Neural-network predictions:

amorphous Si92Al8 oxynitride with 38% N | ML-r2SCAN with HSE06's shift (remark: a learned potential made the glass; this method failed a lab check) | predicted Tauc gap: 5.42 eV
amorphous Fe76B17Ti7 oxide | ML-r2SCAN with HSE06's shift (remark: a learned potential made the glass; this method failed a lab check) | predicted Tauc gap: 3.94 eV
a-S40Sb29Se31 | ML-r2SCAN with HSE06's shift (remark: a learned potential made the glass; this method failed a lab check) | predicted Tauc gap: 1.42 eV
a-Nb0.45Si0.31La0.24O2.105 | ML-r2SCAN with HSE06's shift (remark: a learned potential made the glass; this method failed a lab check) | predicted Tauc gap: 4.55 eV
a-Al0.89W0.11O1.665 | ML-r2SCAN with HSE06's shift (remark: a learned potential made the glass; this method failed a lab check) | predicted Tauc gap: 4.43 eV
amorphous Si59Y41 oxynitride with 60% N | ML-r2SCAN with HSE06's shift (remark: a learned potential made the glass; this method failed a lab check) | predicted Tauc gap: 4.18 eV
a-AlWZrOxNy (Al:W:Zr = 55:37:8, O:N = 65:35) | ML-r2SCAN with HSE06's shift (remark: a learned potential made the glass; this method failed a lab check) | predicted Tauc gap: 3.46 eV
amorphous Si51Y33Mg16 oxide | ML-r2SCAN with HSE06's shift (remark: a learned potential made the glass; this method failed a lab check) | predicted Tauc gap: 6.33 eV
a-Ge21Se16Te63 | ML-r2SCAN with HSE06's shift (remark: a learned potential made the glass; this method failed a lab check) | predicted Tauc gap: 0.73 eV
a-Ge40P18Te42 | ML-r2SCAN with HSE06's shift (remark: a learned potential made the glass; this method failed a lab check) | predicted Tauc gap: 0.34 eV
a-Ge4Se91Te5 | ML-r2SCAN with HSE06's shift (remark: a learned potential made the glass; this method failed a lab check) | predicted Tauc gap: 1.37 eV
a-BaAlCaOxNy (Ba:Al:Ca = 39:39:22, O:N = 19:81) | ML-r2SCAN with HSE06's shift (remark: a learned potential made the glass; this method failed a lab check) | predicted Tauc gap: 2.60 eV
a-Al0.58Lu0.23La0.11Si0.08O1.54 | ML-r2SCAN with HSE06's shift (remark: a learned potential made the glass; this method failed a lab check) | predicted Tauc gap: 6.04 eV
a-Si0.65Na0.22B0.13O1.605 | ML-r2SCAN with HSE06's shift (remark: a learned potential made the glass; this method failed a lab check) | predicted Tauc gap: 6.62 eV
a-Ge3Se97 | ML-r2SCAN with HSE06's shift (remark: a learned potential made the glass; this method failed a lab check) | predicted Tauc gap: 1.50 eV
amorphous B58Si21Hf21 oxide | ML-r2SCAN with HSE06's shift (remark: a learned potential made the glass; this method failed a lab check) | predicted Tauc gap: 6.45 eV
amorphous Ge41Te16Se43 | ML-r2SCAN with HSE06's shift (remark: a learned potential made the glass; this method failed a lab check) | predicted Tauc gap: 0.87 eV
amorphous 90.7HfO2·5.5Ga2O3·3.8Lu2O3 | ML-r2SCAN with HSE06's shift (remark: a learned potential made the glass; this method failed a lab check) | predicted Tauc gap: 5.39 eV
a-Ge27Se26Te47 | ML-r2SCAN with HSE06's shift (remark: a learned potential made the glass; this method failed a lab check) | predicted Tauc gap: 0.82 eV
a-Hf0.34Al0.34W0.3Sc0.02O2.12 | ML-r2SCAN with HSE06's shift (remark: a learned potential made the glass; this method failed a lab check) | predicted Tauc gap: 4.26 eV
a-Ge13Ni15Te72 | ML-r2SCAN with HSE06's shift (remark: a learned potential made the glass; this method failed a lab check) | predicted Tauc gap: 0.76 eV
amorphous Si74Al26 oxynitride with 17% N | ML-r2SCAN with HSE06's shift (remark: a learned potential made the glass; this method failed a lab check) | predicted Tauc gap: 5.96 eV
a-As27Se55Zr18 | ML-r2SCAN with HSE06's shift (remark: a learned potential made the glass; this method failed a lab check) | predicted Tauc gap: 1.53 eV
a-La0.84Mg0.16O1.42 | ML-r2SCAN with HSE06's shift (remark: a learned potential made the glass; this method failed a lab check) | predicted Tauc gap: 4.87 eV
amorphous Ta92La8 oxynitride with 53% N | ML-r2SCAN with HSE06's shift (remark: a learned potential made the glass; this method failed a lab check) | predicted Tauc gap: 3.16 eV
amorphous In34Ge18Te48 | ML-r2SCAN with HSE06's shift (remark: a learned potential made the glass; this method failed a lab check) | predicted Tauc gap: 0.42 eV
amorphous Si79Co21 oxynitride with 28% N | ML-r2SCAN with HSE06's shift (remark: a learned potential made the glass; this method failed a lab check) | predicted Tauc gap: 4.28 eV
amorphous Ge50Si39Pd11 oxide | ML-r2SCAN with HSE06's shift (remark: a learned potential made the glass; this method failed a lab check) | predicted Tauc gap: 4.83 eV
amorphous Ge35Te42S17Se6 | ML-r2SCAN with HSE06's shift (remark: a learned potential made the glass; this method failed a lab check) | predicted Tauc gap: 0.70 eV
a-AlBOxNy (Al:B = 82:18, O:N = 19:81) | ML-r2SCAN with HSE06's shift (remark: a learned potential made the glass; this method failed a lab check) | predicted Tauc gap: 4.15 eV
a-HfLaOxNy (Hf:La = 85:15, O:N = 38:62) | ML-r2SCAN with HSE06's shift (remark: a learned potential made the glass; this method failed a lab check) | predicted Tauc gap: 3.02 eV
a-Ta0.51La0.34Al0.1Ti0.05O2.035 | ML-r2SCAN with HSE06's shift (remark: a learned potential made the glass; this method failed a lab check) | predicted Tauc gap: 4.84 eV